{"compound": "Tc4MoSi3", "space_group": "P6mm", "method": "ML-r2SCAN", "unscreened plasma frequency [eV]": 3.3}
{"compound": "Fe5ZrB2", "space_group": "Immm", "method": "ML-r2SCAN", "unscreened plasma frequency [eV]": 3.8}